Estimated by a model fitted to DFT

[estimated r2SCAN+rVV10] TaB(001) [Cmcm] deposited on CaAgAs(10-10) [P-62m] (remark: this method failed a lab check: work of separation): separation work = 2.35 J/m2
[estimated r2SCAN+rVV10] Pt3Sn(111) on Si-ended V3Si(111) (A15 structure) (remark: this method has passed no lab check, and failed one on pairs that react): ideal work of separation (W_sep) = 3.72 J/m2
[estimated r2SCAN+rVV10] Nb4O5(100) [P42/nmc] deposited on Cu(110) [Fm-3m]: separation work = 2.71 J/m2
[estimated r2SCAN+rVV10] HfMo2(100) [Fd-3m] deposited on CoPt(100) [P4/mmm]: separation work = 4.95 J/m2
[estimated r2SCAN+rVV10] LiO(11-20) [P63/mmc] deposited on SiC(110) [F-43m]: separation work = 2.41 J/m2
[estimated r2SCAN+rVV10] TmAu(100) [Pm-3m] deposited on KO(110) [Cmce] (remark: this method failed a lab check: work of separation): separation work = 2.07 J/m2
[estimated r2SCAN+rVV10] PdCoO2(01-12) [R-3m] deposited on BeSiN2(010) [Pna21] (remark: this method failed a lab check: work of separation): separation work = 1.64 J/m2
[estimated r2SCAN+rVV10] V3Sb(100) [Pm-3n] deposited on TiSb2(110) [I4/mcm]: separation work = 2.39 J/m2